Surrogate-model predictions for real and hypothetical materials:

TeSeO4 (space group No. 9), F-on-O substitution (F_O) by ML-HSE06 hybrid DFT (remark: further charges may be stable) => (0/-1) acceptor level above the valence band 2.72 eV
LiSrRhF6 (space group No. 13) by ML-r2SCAN+rVV10 => shear modulus of elasticity 24.6 GPa
Ca4Cd2Sb2Se3(0001) (space group No. 164) by ML-r2SCAN+rVV10 => surface energy σ 0.51 J/m²
HfRhZn (space group Cmcm) by ML-r2SCAN meta-GGA => predicted band-gap energy 0.00 eV
ZrGa on AlN(10-10) by ML-r2SCAN meta-GGA => interfacial energy γ 2.01 J/m²
SrGe on 6H-SiC(000-1) by ML-r2SCAN meta-GGA => interfacial energy γ 1.81 J/m²
Ag(111)–YAlO3(001) interface by ML-r2SCAN+rVV10 with HSE06 band edges => electron injection barrier 3.61 eV
Ca6In2FeSnTe9 (space group No. 15) by ML-r2SCAN meta-GGA => shear modulus of elasticity 24.5 GPa